| crystal | symmetry | method | effective mass of electrons [m_e] |
|---|---|---|---|
| CuGa₂RhS₅ | C2/m, No. 12 | ML-r²SCAN | 0.67 |
| C₆H₁₆F₂P₂Sn | P1̄, No. 2 | ML-r²SCAN+rVV10 | 1.64 |
| BaCe2CoS5 | I4/mcm | ML-r²SCAN | 4.1 |
| C₈Br₄F₄N₂O | P1̄, No. 2 | ML-r²SCAN+rVV10 | 4.9 |
| CuCoGaF₆ | P3̄1c, No. 163 | ML-r²SCAN+U | 0.53 |
| Ca5Mn5P4O22 | P21 | ML-r²SCAN+U | 3.3 |
| GaIrV2O8 | Pnnm | ML-HSE06 with spin-orbit coupling where it matters, over all directions | 3.0 |
| ordered Sr₀.₂₅Ca₀.₇₅Te | Cmmm, No. 65 | ML-r²SCAN+rVV10 | 0.37 |
| ordered CsIn₀.₅Ga₀.₅Te₂ | I4̄2m, No. 121 | ML-r²SCAN+rVV10 | 0.36 |
| NaZn₄RhSe₃S₃ | P4̄m2, No. 115 | ML-r²SCAN+rVV10 | 0.81 |
| Na₂MoI₅Cl | Cmce, No. 64 | ML-r²SCAN+U+rVV10 | 1.66 |
| Rb₂TlInF₆ | Fm3̄m, No. 225 | ML-r²SCAN | 0.75 |